# Properties predicted by machine learning for possibly hypothetical materials

Compound & Symmetry & Functional & Result \\
\hline
Np(P₂Te₆)₂ & I4₁/a, no. 88 & ML-r2SCAN shifted to the HSE06 gap & refractive index at 589 nm 3.75 \\
WRe₆Pt intermetallic & P-6m2, no. 187 & ML-DFT (r2SCAN) & interband ε2 (0.5 eV) 89 \\